Estimates, from a fitted model

For each compound: ML-estimated forbidden gap [eV]; ML-estimated thermal conductivity [W/(m K)]; ML-estimated Young's modulus [GPa]
WTl2O4: 3.41 1.07 27.0
Gd0.81Y1.19Se3: 1.54 1.13 75
GdK2BSe4: 2.53 1.01 29.3
Al4Y2O9: 6.46 11.2 277
Be0.26Zn0.74O: 4.07 14.4 160
RbCrV0.08P1.92O7: 2.67 2.82 101
Mg2Si0.81Ge0.19: 0.77 4.15 108
Al2BaO10Zr3: 5.37 2.37 217
LiZn4Fe3O9 (P2/c): 2.12 4.49 151
I12PdPtRb4: 1.13 0.52 15.7
AgEuLaTe3: 1.38 0.94 49.9
CdYb2Te4: 1.14 1.10 38.8
Ca3PbS15Sc6Si: 2.18 1.43 85
O0.25S0.75: 2.69 2.91 17.8
Co3Zr6Si6S6N14: 2.34 4.30 190
TlSbS3: 1.66 0.77 32.8